At the ML-r2SCAN+rVV10 level, nickel diiodide (NiI2) (R-3m) (300 K) shows a lattice thermal conductivity κ_pure of isotopically pure material of 4.3 W/m·K.

According to ML-DFT (r2SCAN), GaRbAs2 (P21) (temperature: 300) has a mean κ_lat at 300 K with no phonon–isotope scattering (r2SCAN phonon BTE) of 1.53 W/m·K.

At the ML-DFT (r2SCAN) level, yttrium oxytelluride (Y2O2Te) (C2/c) (temperature: 300) shows a mean κ_lat at 300 K with no phonon–isotope scattering (r2SCAN phonon BTE) of 5.2 W/m·K.

According to ML-DFT (r2SCAN), WSI (F-43m) (temperature: 300) has a mean κ_lat at 300 K with no phonon–isotope scattering (r2SCAN phonon BTE) of 4.5 W/m·K.

According to ML-DFT (r2SCAN), Zn2TeS (P-4m2) (300 K) has a lattice thermal conductivity κ_pure of isotopically pure material of 13.0 W/m·K.

According to ML-DFT (r2SCAN), Sn2CdS3 (Imm2) (temperature: 300) has a mean κ_lat at 300 K with no phonon–isotope scattering (r2SCAN phonon BTE) of 1.32 W/m·K.

At the ML-r2SCAN+rVV10 level, InBe8Mg2SiS11 (P-1) (temperature: 300) shows a mean κ_lat at 300 K with no phonon–isotope scattering (r2SCAN phonon BTE) of 4.7 W/m·K.

According to ML-DFT (r2SCAN), LiNaTe (P4/nmm) (300 K) has a lattice thermal conductivity κ_pure of isotopically pure material of 2.71 W/m·K.

According to ML-DFT (r2SCAN), CdMg7Ca24O32 (Fmmm) has a mean κ_lat at 300 K with no phonon–isotope scattering (r2SCAN phonon BTE) of 7.7 W/m·K.

At the ML-r2SCAN+rVV10 level, Li3GeSe3 (R-3) shows a mean κ_lat at 300 K with no phonon–isotope scattering (r2SCAN phonon BTE) of 1.78 W/m·K.

According to ML-DFT (r2SCAN), calcium chromate (CaCrO4) (I-4) (300 K) has a lattice thermal conductivity κ_pure of isotopically pure material of 1.24 W/m·K.

According to ML-DFT (r2SCAN), CsV5S8 (Cm) (at 300 K) has a lattice thermal conductivity κ_pure of isotopically pure material of 4.3 W/m·K.